Approximate values from a learned model for known or invented materials (not calculations)

When Li2PoBr6 [#162] is calculated with ML-r²SCAN+rVV10, the effective mass of a hole (m*h) is 1.99 m₀.
When Ca6MgRu2O12 [P-1] is calculated with ML-r2SCAN, the effective mass of a hole (m*h) is 7.9 m₀.
We ran ML-r²SCAN+rVV10 on KAg2YCl6 [Fdd2] and found that its effective mass of a hole (m*h) is 2.71 m₀.
When nickel hydrogencyanamide [#58] is calculated with ML-r2SCAN, the effective mass of a hole (m*h) is 1.87 m₀.
We ran ML-r²SCAN+rVV10 on Ca2TeI2 [P-3m1] and found that its effective mass of a hole (m*h) is 1.01 m₀.
When GdYTe2IBr [#4] is calculated with ML-HSE06 with spin-orbit coupling where it matters, averaged at 300 K, over all directions, the average effective mass of holes with the HSE06 hybrid functional is 0.50 m₀.
We ran ML-r²SCAN+U on Li8Al4InNi7O24 [#143] and found that its effective mass of a hole (m*h) is 8.2 m₀.
We ran ML-r2SCAN on Li2BeSiSe4 [#7] and found that its effective mass of a hole (m*h) is 0.95 m₀.